Estimated by a model fitted to DFT

- monoclinic HfO2, Br substituting for O next to Nb in place of one Hf atom: ML-HSE06 energy released by the reaction Br_O(+1) + Nb_Hf(+1) → Br_O–Nb_Hf(+2) -0.08 eV